Learned estimates of DFT results for possibly hypothetical materials:

[ML-r2SCAN+rVV10] monoclinic Br4RbTm (space group Cc): bulk modulus B0 = 14.3 GPa
[ML-r²SCAN] monoclinic F8Mn2Ti (space group C2/m): bulk modulus B0 = 70 GPa
[ML-r2SCAN+rVV10] BaLiMgTi3Zn8 (space group P3m1): bulk modulus B0 = 70 GPa
[ML-r²SCAN] orthorhombic N3Nb2Zr (space group Fddd): bulk modulus B0 = 301 GPa
[ML-r²SCAN] tetragonal O8Pr2SbV (space group I-4m2): bulk modulus B0 = 122 GPa
[ML-r²SCAN] cubic In5IrSe8 (space group F-43m): bulk modulus B0 = 65 GPa
[ML-r²SCAN] CsOs2As2 (space group I4/mmm): bulk modulus B0 = 55 GPa
[ML-r²SCAN] cubic Ag2Bi3CaLa4Pt5 (space group Pm-3m): bulk modulus B0 = 85 GPa
[ML-GGA-PBEsol] tetragonal Al3Co6Sc4Ti2Zn3 (space group P4/mmm): bulk modulus B0 = 127 GPa
[ML-r²SCAN] cubic NiO6RhSr2 (space group Fm-3m): bulk modulus B0 = 153 GPa
[ML-r2SCAN+U] cubic Cr2Mn3O12Si3 (space group Ia-3d): bulk modulus B0 = 170 GPa
[ML-r²SCAN] orthorhombic F7RhSi (space group Pnna): bulk modulus B0 = 32.8 GPa